A fitted model's guesses for real and hypothetical materials:

Q: What does ML-r²SCAN+rVV10 give for the B-ended vanadium diboride (0001)/gold(111) interface (remark: this method failed a lab check)?
A: The separation work is 2.31 J/m^2.

Q: What does ML-r²SCAN+rVV10 give for the (110) surface of Sb4S7O8F46 (space group Pc)?
A: The E$_{surf}$ is 0.11 J/m^2.

Task: estimate the ML-HSE06 on a learned potential's paths result for K vacancy diffusion in RbK₂Ag₃P₂ (space group R3̄m) (ion charge: 3, path: the easiest).
Answer: activation barrier for hopping 0.56 eV

Q: What does ML-r²SCAN+rVV10 with HSE06 band edges give for the BaO-ended barium zirconate (001)/cadmium(0001) interface?
A: The barrier height Φ$_{Bn}$ is 1.84 eV.